# Learned estimates of DFT results for materials that may not exist (not calculations)

NaTaO3/KTaO3 on SrHfO3(001) / an ML model of a dielectric-dependent hybrid + spin-orbit coupling (remark: this method failed a lab check) / barrier height for holes going from NaTaO$_3$ to KTaO$_3$ 0.01 eV
BiAl0.75Y0.25O3/KNbO3 on KTa0.5Sb0.5O3(001) / an ML model of a dielectric-dependent hybrid + spin-orbit coupling (remark: this method failed a lab check) / barrier height for holes going from BiAl$_{0.75}$Y$_{0.25}$O$_3$ to KNbO$_3$ 0.30 eV
KNbO3/PbSnO3 on SrTiO3(001) / an ML model of a dielectric-dependent hybrid + spin-orbit coupling (remark: this method failed a lab check) / barrier height for holes going from KNbO$_3$ to PbSnO$_3$ -0.56 eV
CaHfO$_3$/AgTa$_x$Nb$_{1-x}$O$_3$ (x = 0.5) interface, strained to SrTiO$_3$ (001) / an ML model of a dielectric-dependent hybrid + spin-orbit coupling (remark: this method failed a lab check) / barrier height for holes going from CaHfO$_3$ to AgTa$_{0.5}$Nb$_{0.5}$O$_3$ -1.11 eV
LaScO$_3$/BaSnO$_3$ interface, strained to YScO$_3$ (001) / an ML model of a dielectric-dependent hybrid + spin-orbit coupling (remark: this method failed a lab check) / barrier height for holes going from LaScO$_3$ to BaSnO$_3$ 0.74 eV
β-(In$_x$Ga$_{1-x}$)$_2$O$_3$ (x = 0.25)/β-Al$_x$In$_{1-x}$GaO$_3$ (x = 0.75) interface, strained to β-Ga$_2$O$_3$ (010) / an ML model of a dielectric-dependent hybrid + spin-orbit coupling (remark: this method failed a lab check) / barrier height for holes going from β-In$_{0.5}$Ga$_{1.5}$O$_3$ to β-Al$_{0.75}$In$_{0.25}$GaO$_3$ 0.02 eV
β-Al$_{1.25}$In$_{0.5}$Ga$_{0.25}$O$_3$/β-(Al$_x$Ga$_{1-x}$)$_2$O$_3$ (x = 0.75) interface, strained to β-Ga$_2$O$_3$ (001) / an ML model of a dielectric-dependent hybrid + spin-orbit coupling (remark: this method failed a lab check) / barrier height for holes going from β-Al$_{1.25}$In$_{0.5}$Ga$_{0.25}$O$_3$ to β-Al$_{1.5}$Ga$_{0.5}$O$_3$ 0.20 eV
β-AlGaO$_3$/β-(Al$_x$Ga$_{1-x}$)$_2$O$_3$ (x = 0.75) interface, strained to β-Al$_{0.25}$In$_{0.25}$Ga$_{1.5}$O$_3$ (001) / an ML model of a dielectric-dependent hybrid + spin-orbit coupling (remark: this method failed a lab check) / barrier height for holes going from β-AlGaO$_3$ to β-Al$_{1.5}$Ga$_{0.5}$O$_3$ 0.19 eV
SrHfO$_3$/Ba$_{0.5}$Sr$_{0.5}$Zr$_{0.75}$Hf$_{0.25}$O$_3$ interface, strained to Ba$_{0.5}$Pb$_{0.5}$HfO$_3$ (001) / an ML model of a dielectric-dependent hybrid + spin-orbit coupling (remark: this method failed a lab check) / barrier height for holes going from SrHfO$_3$ to Ba$_{0.5}$Sr$_{0.5}$Zr$_{0.75}$Hf$_{0.25}$O$_3$ -0.05 eV
Ba$_x$Sr$_{1-x}$ZrO$_3$ (x = 0.5)/BiScO$_3$ interface, strained to KNbO$_3$ (001) / an ML model of a dielectric-dependent hybrid + spin-orbit coupling (remark: this method failed a lab check) / barrier height for holes going from Ba$_{0.5}$Sr$_{0.5}$ZrO$_3$ to BiScO$_3$ -1.33 eV
SrSnO$_3$/LaScO$_3$ interface, strained to SrZr$_{0.75}$Sn$_{0.25}$O$_3$ (001) / an ML model of a dielectric-dependent hybrid + spin-orbit coupling (remark: this method failed a lab check) / barrier height for holes going from SrSnO$_3$ to LaScO$_3$ -0.61 eV
β-(Al$_x$Ga$_{1-x}$)$_2$O$_3$ (x = 0.25)/β-(Al$_x$In$_{1-x}$)$_2$O$_3$ (x = 0.75) interface, strained to β-Al$_{0.75}$In$_{0.5}$Ga$_{0.75}$O$_3$ ($\bar{2}$01) / an ML model of a dielectric-dependent hybrid + spin-orbit coupling (remark: this method failed a lab check) / barrier height for holes going from β-Al$_{0.5}$Ga$_{1.5}$O$_3$ to β-Al$_{1.5}$In$_{0.5}$O$_3$ 0.18 eV
PbTiO$_3$/LaIn$_x$Lu$_{1-x}$O$_3$ (x = 0.5) interface, strained to KNb$_{0.5}$Sb$_{0.5}$O$_3$ (001) / an ML model of a dielectric-dependent hybrid + spin-orbit coupling (remark: this method failed a lab check) / barrier height for holes going from PbTiO$_3$ to LaIn$_{0.5}$Lu$_{0.5}$O$_3$ 0.73 eV
SrSnO$_3$/Na$_{0.5}$Ag$_{0.5}$Nb$_{0.25}$Sb$_{0.75}$O$_3$ interface, strained to K$_{0.5}$Ag$_{0.5}$Ta$_{0.5}$Nb$_{0.5}$O$_3$ (001) / an ML model of a dielectric-dependent hybrid + spin-orbit coupling (remark: this method failed a lab check) / barrier height for holes going from SrSnO$_3$ to Na$_{0.5}$Ag$_{0.5}$Nb$_{0.25}$Sb$_{0.75}$O$_3$ -0.96 eV
PbSnO$_3$/Sr$_x$Ca$_{1-x}$ZrO$_3$ (x = 0.5) interface, strained to GdScO$_3$ (001) / an ML model of a dielectric-dependent hybrid + spin-orbit coupling (remark: this method failed a lab check) / barrier height for holes going from PbSnO$_3$ to Sr$_{0.5}$Ca$_{0.5}$ZrO$_3$ 0.98 eV
β-Al$_{0.25}$In$_{0.25}$Ga$_{1.5}$O$_3$/β-(Al$_x$Ga$_{1-x}$)$_2$O$_3$ (x = 0.375) interface, strained to β-AlGaO$_3$ (010) / an ML model of a dielectric-dependent hybrid + spin-orbit coupling (remark: this method failed a lab check) / barrier height for holes going from β-Al$_{0.25}$In$_{0.25}$Ga$_{1.5}$O$_3$ to β-Al$_{0.75}$Ga$_{1.25}$O$_3$ 0.05 eV